Surrogate-model predictions

{"formula": "ZrSe₃(001) with a Lu₂WO₆(001) overlayer", "xc": "ML-r²SCAN+rVV10", "interfacial work of separation [J/m^2]": 0.4}
{"formula": "K(110) on Ti-ended Ti2SC(0001) (211 MAX structure)", "xc": "ML-r²SCAN+rVV10", "remark": "this method has passed no lab check, and failed one on pairs that react", "interfacial work of separation [J/m^2]": 0.84}
{"formula": "CuInS₂(101) with a Fe(110) overlayer", "xc": "ML-r²SCAN+rVV10", "remark": "this method failed a lab check: work of separation", "interfacial work of separation [J/m^2]": 2.06}
{"formula": "R-3m SnSb2Te4(0001) on Fm-3m CeO2(110)", "xc": "ML-r²SCAN+rVV10", "interfacial work of separation [J/m^2]": 0.39}